Estimates from a network trained on simulations for real and hypothetical materials.

Q: What does ML-r2SCAN meta-GGA give for Ca6In5Sn [Immm]?
A: The plasma energy ħω_p is 5.30 eV.

Task: estimate the ML-r2SCAN meta-GGA result for BaCa8Rh2 [C2/m].
Answer: plasma energy ħω_p 2.25 eV